Ho2Co2Ga [P-62m] was studied in ML-r²SCAN, where its ΔH_f equals -0.33 eV atom⁻¹.

Within ML-r²SCAN, La2Al12Ga8Ni9 [Imm2] is found to have a ΔH_f of -0.53 eV atom⁻¹.

C7H6In2O3 [P21/c] was studied in ML-r2SCAN+rVV10, where its ΔH_f equals -0.41 eV atom⁻¹.

Nb4V3C5O3 [Cm] was studied in ML-r²SCAN, where its ΔH_f equals -1.18 eV atom⁻¹.